# Approximate values from a learned model for known or invented materials (not first-principles results)

[ML-r²SCAN] Ac2O2(CN2) [Cmce]: me* = 0.79 m₀
[ML-r²SCAN+rVV10] K3Sc2YSe6 (potassium scandium yttrium selenide) [C2/m]: me* = 0.72 m₀
[ML-r²SCAN] KNa2PO4 [P2_1/c]: me* = 0.51 m₀
[ML-r²SCAN+U] La2NiO3(O2) [Cc]: me* = 2.48 m₀
[ML-r²SCAN+rVV10] TlHgIrF6 (thallium mercury iridium fluoride) [P312]: me* = 1.00 m₀
[ML-r²SCAN+rVV10] C10H6P8 [P2_1/c]: me* = 2.00 m₀
[ML-r²SCAN+rVV10] CsSeS [C2]: me* = 0.84 m₀
[ML-r²SCAN+rVV10] Cs3NaNp2Se6 (cesium sodium neptunium selenide) [C2/m]: me* = 12.9 m₀
[ML-r²SCAN] KBaBiSe3 (potassium barium bismuth selenide) [Pnma]: me* = 0.43 m₀
[ML-r²SCAN] RhPS [P2_13]: me* = 1.45 m₀
[ML-r²SCAN] K2SnF6·Na2N [Fddd]: me* = 3.5 m₀
[ML-r²SCAN+rVV10] Ca2AuSb (calcium gold antimonide) [Fm-3m]: me* = 0.151 m₀
[ML-r²SCAN+rVV10] AsSeO3 [P2_1/c]: me* = 1.73 m₀
[ML-r²SCAN+rVV10] RbBa3Ge2P4 [P2_1/c]: me* = 0.72 m₀
[ML-r²SCAN+rVV10] AgP2HSe2S4 [C2/c]: me* = 1.30 m₀
[ML-r²SCAN+rVV10] CuTi2O5 [Pmmn]: me* = 5.0 m₀
[ML-r²SCAN+rVV10] CuC4N2H4Cl2 [C2/m]: me* = 9.7 m₀
[ML-r²SCAN+U] Mn2Al3Ni5O13 (manganese aluminum nickel oxide) [Pmc2_1]: me* = 2.8 m₀
[ML-r²SCAN+rVV10] Rb2CaUTe4 (rubidium calcium uranium telluride) [P2/m]: me* = 4.1 m₀
[ML-r²SCAN] Hg2GaCr3Se8 (mercury gallium chromium selenide) [R-3m]: me* = 0.121 m₀
[ML-r²SCAN+rVV10] Se7H4N3OTl [P2_1/c]: me* = 1.20 m₀
[ML-r²SCAN+rVV10] Na7Li14ZrAs7WO32 [Imm2]: me* = 0.95 m₀
[ML-HSE06 with spin-orbit coupling where it matters, over all directions] LiCd2GaSe4 (lithium cadmium gallium selenide) [I-42m]: me* = 0.181 m₀
[ML-r²SCAN] Li2Al6CuO11 (lithium aluminum copper oxide) [Immm]: me* = 8.5 m₀